Estimated by a model fitted to DFT

Calculations on the nearest-neighbour pair of one In atom in place of a host Ga atom and the Lu_Ga substitutional defect in wurtzite GaN [P63mc] with ML-HSE06 yield a reaction energy gain for In_Ga(0) + Lu_Ga(0) → In_Ga–Lu_Ga(0) of -0.04 eV.
Calculations on Sn on the C sublattice next to the Mo-on-C substitution in diamond with ML-HSE06 yield a binding energy associated with Mo_C(+1) + Sn_C(0) → Mo_C–Sn_C(+1) of -0.55 eV.
Calculations on Na on Si's site next to interstitial Cr in 4H-SiC with estimated HSE06 yield an energy lowering upon pairing, Na_Si(-1) + Cr_i(+1) → Na_Si–Cr_i(0) of 2.85 eV.
Calculations on In at a Hf site paired with La on the Hf site in Hf0.5Zr0.5O2 in hafnia's polar orthorhombic form, with Hf and Zr in alternate (001) planes with ML-HSE06 yield a charge-neutral pair binding energy of 0.93 eV.
With ML-estimated HSE06, we obtain for the W_Ga-Ga_i pair in β-Ga2O3 [C2/m] a binding energy of the complex formed via W_Ga(0) + Ga_i(+1) + 2 e⁻ → W_Ga–Ga_i(-1) of 1.12 eV.
Calculations on a nearest-neighbor pair of zirconium on the aluminum site and substitutional sodium on the aluminum sublattice in wurtzite AlN [P63mc] with estimated HSE06 yield an energy released by the reaction Na_Al(0) + Zr_Al(+1) → Na_Al–Zr_Al(+1) of 0.43 eV.
Calculations on a nearest-neighbor pair of carbon on the hafnium site and bromine substituting for oxygen in m-HfO2 with ML-HSE06 yield a binding energy of the -1 complex of 2.44 eV.
Calculations on a single N interstitial immediately neighbouring Nb substituting for Si in diamond cubic Si [Fd-3m] with ML-estimated HSE06 yield a fixed-charge binding energy (q = +1) of 0.8 eV.
With estimated HSE06, we obtain for niobium replacing a silicon atom next to yttrium at a silicon site in α-quartz SiO2 a binding energy of the neutral pair of 3.96 eV.
Calculations on Ga on Ge's site next to Re on Ge's site in germanium with estimated HSE06 yield a binding energy associated with Ga_Ge(-1) + Re_Ge(+2) → Ga_Ge–Re_Ge(+1) of 0.8 eV.
Calculations on the Si vacancy paired with interstitial Cu in SiGe, ordered as zinc blende (the real alloy is random) with ML-predicted HSE06 yield a binding energy of the pair in charge state -2 of 1.99 eV.
Calculations on beryllium in place of one tungsten atom paired with magnesium replacing a tungsten atom in bulk 2H-WS2 with ML-estimated HSE06 yield a fixed-charge binding energy (q = 0) of 1.31 eV.